All values below are estimates from a machine-learned model of what the named method would give, not calculations or measurements. Some random noise has been added.

Based on ML-predicted r2SCAN meta-GGA, the segregation energy (minimum dopant energy over interface sites minus its energy within the semiconductor) for In on the Si sublattice at the interface between PdAs₂ and Si(100) (remark: an idealized interface) is estimated at -1.6 eV.
In the ML-predicted r2SCAN meta-GGA description of Sc at an interstitial site where Ni₅Ga₃ (relaxed from COD 1523251) meets Si(111) (remark: an idealized interface), the solute segregation energy (energy with the dopant at its preferred interface site less that with it in the semiconductor) is -3.1 eV.
For a system consisting of Na on Ge(110) with the Na_i defect at the interface (remark: an idealized interface), the ML-predicted r2SCAN meta-GGA interface segregation energy (referenced to the dopant inside the semiconductor, negative if the best interface site attracts it) is -0.9 eV.
Entry for TiB₂ on Si(111) with Mg occupying one Si site at the interface (remark: an idealized interface): ML-predicted r2SCAN meta-GGA segregation energy (minimum dopant energy over interface sites minus its energy within the semiconductor) = -2.9 eV.
The ML-predicted r2SCAN meta-GGA number for the dopant segregation energy of a single vanadium interstitial at the buried interface of PdSi-covered Si(110) (remark: an idealized interface) is about -1.65 eV.
According to ML-predicted r2SCAN meta-GGA, the segregation energy per atom (most stable interface position minus a position inside the semiconductor) for substitutional Mg placed at the YPt₃ (relaxed from COD 1537937)-on-Ge(100) interface (remark: an idealized interface) equals -0.55 eV.
We consider one P atom in place of a host Si atom at the junction of ZrAg and Si(100) (remark: an idealized interface), for which the ML-predicted r2SCAN meta-GGA segregation energy (dopant energy at the best interface site minus that inside the semiconductor) is about -1.59 eV.
For Mg on the Ge sublattice where OsB₂ meets Ge(100) (remark: an idealized interface), we find the ML-predicted r2SCAN meta-GGA minimum segregation energy (interface minus semiconductor interior, at the most favourable site) to be -2.53 eV.
For the bulk-to-interface transfer energy (dopant energy at the best interface site minus that in the semiconductor) for substitutional Zn where PdSi (MnP type) meets Si(110) (remark: an idealized interface), the ML-predicted r2SCAN meta-GGA value is -2.41 eV.
In ML-predicted r2SCAN meta-GGA, the minimum segregation energy (interface minus semiconductor interior, at the most favourable site) associated with the C-on-Si substitution at the interface of Si(111) with an overlayer of WGe₂ (MoSi2 type) (remark: an idealized interface) is -0.5 eV.
This section concerns interstitial Mo in the interfacial region of Mo₃Si/Ge(110) (remark: an idealized interface), whose best-site segregation energy in ML-predicted r2SCAN meta-GGA is -3.08 eV.
Based on ML-predicted r2SCAN meta-GGA, the segregation energy (dopant energy at the best interface site minus that inside the semiconductor) for the Zr_i defect at an interface site in the Hf₂La₂O₇/Si(100) stack (remark: an idealized interface; a learned potential made the glass) is estimated at about -1.5 eV.
In the ML-predicted r2SCAN meta-GGA description of a substitutional Ga atom at the interface of Si(111) with an overlayer of CaGe₂ (remark: an idealized interface), the interface segregation energy (referenced to the dopant inside the semiconductor, negative if the best interface site attracts it) is -0.29 eV.
For the solute segregation energy (energy with the dopant at its preferred interface site less that with it in the semiconductor) for TiAl₃ on Si(100) with one F atom in an interstitial position at the interface (remark: an idealized interface), the ML-predicted r2SCAN meta-GGA value is -1.5 eV.
For reference, the ML-predicted r2SCAN meta-GGA segregation energy (minimum dopant energy over interface sites minus its energy within the semiconductor) for W at an interstitial site at the interface of RuB₂ (relaxed from COD 1510818) on Ge(100) (remark: an idealized interface) is about -3.1 eV.
The ML-predicted r2SCAN meta-GGA prediction for the interfacial segregation energy (energy at the preferred interface site, taking the semiconductor interior as zero) of Mo at an interstitial site at the Fe/Ge(110) interface (remark: an idealized interface) is -2.3 eV.
According to ML-predicted r2SCAN meta-GGA, the segregation energy (minimum dopant energy over interface sites minus its energy within the semiconductor) for the Zn_Si substitutional defect at the boundary between SiGe(100) and a film of TiGe₂ (remark: an idealized interface) equals about -0.6 eV.
